Approximate values from a learned model (not simulated directly)

Formula & Symmetry & System & Theory & Remark & Result \\
\hline
orthorhombic TaMn$_2$Sb$_5$Au$_3$ & #44 & - & ML-r²SCAN & - & maximum plasma energy ħω_p 3.51 eV \\
orthorhombic Zr$_6$Au$_5$Sn & #71 & - & ML-r²SCAN & - & Q$_{LSP}$ (−ε′/ε″) at 633 nm 0.26 \\
NiMoF6 & R-3 & - & ML-r²SCAN+U & - & pressure coefficient of the band gap dE_g/dP -6 meV/GPa \\
monoclinic Ge$_{12}$H$_{20}$MgN$_{12}$Na$_2$O$_{18}$ & #5 & - & ML-r²SCAN+rVV10 shifted to the HSE06 gap & - & photon energy at which the direct absorption coefficient reaches 1 μm⁻¹ 5.28 eV \\
GdRhO & P3m1 & - & ML-r²SCAN & - & absolute DOS spin polarization at E$_F$ 20.8 % \\
orthorhombic BaMgZn$_2$ & #26 & - & ML-r²SCAN & - & ħω_p,min 2.56 eV \\
monoclinic Y$_3$Bi & #11 & - & ML-r²SCAN & - & reflection dip wavelength λ$_{dip}$ 514 nm \\
cubic Ti$_4$BN$_3$ & #202 & - & ML-r²SCAN & - & density of states at the Fermi energy 0.310 per eV per atom \\
Ti2Mn17 & Cm & - & ML-r²SCAN & - & highest spin moment in any atom-centred sphere 3.64 Bohr magnetons \\
orthorhombic LaY$_2$PdPt$_2$Sn$_3$ & #38 & - & ML-r²SCAN & - & Im ε$_{inter}$ at ħω = 2 eV 20.0 \\
hexagonal Ca(SH)I & #186 & - & ML-r²SCAN+rVV10 shifted to the HSE06 gap & - & photon energy at which the direct absorption coefficient reaches 10 μm⁻¹ 5.46 eV \\
triclinic calcium magnesium pyrophosphate & #2 & - & ML-r²SCAN & - & Debye velocity 4.30 km s⁻¹ \\
orthorhombic Sn$_2$RhAu & #38 & - & ML-r²SCAN & - & ρλ product along the best axis 12.0 ×10⁻¹⁶ Ω m² \\
orthorhombic ScBi$_3$Se$_4$IBr$_3$ & #25 & - & ML-r²SCAN + spin-orbit coupling & - & r2SCAN band gap with spin-orbit coupling 0.93 eV \\
monoclinic Pu$_4$Mg$_2$Cd$_5$Se$_3$S$_3$O$_{37}$ & #11 & - & ML-r²SCAN+U+rVV10 & - & spacing of the two lowest conduction bands in the spin channel of the CBM 0.01 eV \\
monoclinic ferrous nitrate & #14 & 300 K & ML-r²SCAN+U & - & median group velocity of heat-carrying phonons 2.32 km s⁻¹ \\
orthorhombic Tc$_2$CoRu & #59 & - & ML-r²SCAN & - & ħω of the lowest plasmon 11.1 eV \\
cubic Ca$_2$Y$_6$CoFe & #225 & - & ML-r²SCAN & - & Im ε$_{inter}$ at ħω = 2 eV 15.9 \\
C-terminated antiperovskite-type Ti$_3$AlC (001) with a Sn (100) overlayer & - & - & ML-r²SCAN+rVV10 & this method failed a lab check & W$_{ad}$ (capped at 2γ_metal) 1.17 J/m2 \\
cubic PuGe$_3$ & #221 & - & ML-r²SCAN & - & spin polarization P at the Fermi energy 15 % \\
Fm-3m Pt(100) on Pm-3m HoHg(110), fit 4 & - & - & ML-r²SCAN+rVV10 & - & contact potential difference Φ(film) − Φ(substrate) 2.04 eV \\
tetragonal ordered Mg$_{0.5}$Cd$_{0.5}$Te & #122 & In-on-Cd substitution ($\mathrm{In_{Cd}}$) & ML-DD-RSH-CAM & further charges may be stable & (−/0) charge transition level below the CBM 0.51 eV \\
orthorhombic Ba$_{15}$O$_{14}$ & #69 & - & ML-r²SCAN & - & density of states at the Fermi energy including spin-orbit interaction 0.173 per eV per atom \\
Cr19Co2CuS34 & C2/m & - & ML-r²SCAN & - & crystal density 3.92 g cm⁻³ \\